Estimates, from a fitted model

Columns: ML-estimated unit-cell parameter c [Å]; ML-estimated volume per atom [Å³]; ML-estimated compression modulus [gigapascals]; ML-estimated thermal conductivity [W m⁻¹ K⁻¹]; ML-estimated enthalpy of formation [eV atom⁻¹]
BaRhS [P-6m2], 7.10 23.9 72 5.7 -1.3
Al3In2S2 [R-3m], 29.77 21.7 54 22.1 -0.52
NdAgGe [P63mc, #186], 5.94 22.0 82 1.98 -0.68
CeAg9Te6 [I4/m, #87], 7.19 25.0 49.2 0.304 -0.37
Cs3V2Cl9 [P63/m, #176], 10.26 29.4 12.7 0.78 -1.9
HfCuSn2 [P4/nmm, #129], 8.98 19.78 100 23.5 -0.32
Ba4TaSc3O12 [R-3m, #166], 15.31 14.27 146 2.84 -3.5
NiTa3S6 [P6322], 13.67 17.16 96 4.00 -1.1
NdMgSbO [P4/nmm, #129], 11.02 21.6 72 3.21 -2.0
Cu2CdSn0.24Ge0.76Se4 [I-4, #82], 10.94 23.2 63 2.03 -0.42
TmSi2Pd5 [I4/mmm, #139], 7.68 15.43 157 14.5 -0.9
TbGa7.6Cu4.4 [I4/mmm, #139], 7.59 15.39 102 31.3 -0.27
Mn2.77Fe0.5Si0.5P0.23 [P6/mmm], 5.004 12.18 133 5.4 -0.25
Sr3NaVO6 [R-3c], 11.16 14.39 80 1.57 -2.9
LaGa2Pd5 [I4/mmm, #139], 13.80 16.65 128 22.3 -0.78
Sr3Co0.93Ir1.07O6 [R-3c], 11.14 13.55 130 2.02 -2.3
K6PbAg2O6 [R-3, #148], 10.43 19.82 41.2 1.06 -1.2
LaInSb2 [I41/amd, #141], 9.10 29.4 57 11.4 -0.76
SrLaCuBO5 [P4bm, #100], 8.00 12.25 113 4.10 -2.8
CaCdBi2 [P4/nmm, #129], 12.59 28.9 39.1 20.1 -0.50
Ca4NaAl2B8Cl3O18 [P42nm], 6.49 12.19 80 3.03 -3.0
CoFeO2 [P63/mmc, #194], 9.43 10.46 162 8.9 -1.4
InFeNi4O7 [P63/mmc, #194], 12.95 10.34 185 6.4 -1.5
AsCuPdSi [P4/nmm], 8.11 15.29 117 15.1 -0.30
MnPd4.01Pt0.99P [P4/mmm, #123], 7.05 14.65 167 20.3 -0.46
Tm2Ga2Ir3 [R-3m, #166], 12.08 17.65 163 12.7 -0.8
Ta0.8464Mo0.0736As [I41md], 10.41 17.29 184 5.7 -0.57
TlTm0.92La0.08Se2 [R-3m, #166], 25.87 28.1 42.9 0.98 -1.5
BaYCuN [P4/nmm, #129], 12.90 22.3 60 2.40 -0.73
K7SrNd2B15O30 [R32], 15.60 13.94 39.2 2.06 -2.8
SrSi0.8Hf0.2F6 [R-3m, #166], 8.92 12.34 60 2.01 -3.9
Ba6Dy2Zr4O17 [P63/mmc], 12.44 15.77 136 2.29 -3.6